Surrogate-model predictions

formula	functional	remark	result
Si-terminated V3Si(111) covered by Cu3Au(111)	ML-estimated r2SCAN+rVV10	this method has passed no lab check, and failed one on pairs that react	ideal work of separation (W_sep) 3.2 J/m^2
Fm-3m Pt(111)/P63/mmc Tc(10-10)	ML-estimated r2SCAN+rVV10	-	separation work 5.2 J/m^2